Rough figures, taken from calculations and perturbed at random

Calculations on an Y–Lu defect pair (Y(Hf)–Lu(Hf)) in monoclinic HfO2 [P21/c] with approximate HSE06 yield a trap level Et − Ev (0/2-) of 1.13 eV.

Calculations on a Ta–Al defect pair (Ta(Hf)–Al(Zr)) in ZrHfO4 [Pc] (alloy in an ordered configuration) with approximate HSE06 yield a trap level Et − Ev (0/-) of 4.95 eV.

Calculations on a C–Sb defect pair (C(i)–Sb(Si)) in diamond cubic Si with approximate HSE06 yield a trap level Et − Ev (2+/+) of 0.01 eV.

Calculations on Ag on Zn's site next to interstitial H in zinc-blende ZnS [F-43m] with approximate HSE06 yield a trap level Et − Ev (0/2-) of 3.47 eV.

With approximate HSE06, we obtain for C on Si's site next to Mg on Si's site in 4H-SiC [P63mc] a trap level Et − Ev (+/0) of 0.34 eV.

Calculations on a N–Mg defect pair (N(O)–Mg(Ga)) in β-Ga2O3 [C2/m] with approximate HSE06 (remark: Mg_Ga–N_O(+1) is lower with its parts further apart; Mg_Ga–N_O(+1) has rearranged away from the named sites; the host may rearrange around Mg_Ga–N_O(+1)) yield a trap level Et − Ev (3+/+) of 1.77 eV.

With approximate HSE06, we obtain for a Ti–Ga defect pair (Ti(Al)–Ga(Al)) in wurtzite AlN a trap level Et − Ev (0/-) of 4.62 eV.

Calculations on Al on Si's site next to N on O's site in alpha-quartz SiO2 [P3221] with approximate HSE06 yield a trap level Et − Ev (+/0) of 1.48 eV.

Calculations on a Hf–Ca defect pair (Hf(Al)–Ca(Al)) in corundum (Al2O3) with approximate HSE06 yield a trap level Et − Ev (2+/+) of 0.35 eV.

Calculations on a La–Cl defect pair (La(Zr)–Cl(O)) in monoclinic ZrO2 [P21/c] with approximate HSE06 yield a trap level Et − Ev (2+/0) of 0.87 eV.

With approximate HSE06, we obtain for a vacancy–Hf defect pair (V(In)–Hf(In)) in ZnGaInO4 [P2/m] (alloy in an ordered configuration) (remark: the host may rearrange around Hf_In–v_In(+1); Hf_In–v_In can rearrange into a lower defect) a trap level Et − Ev (+/-) of 1.44 eV.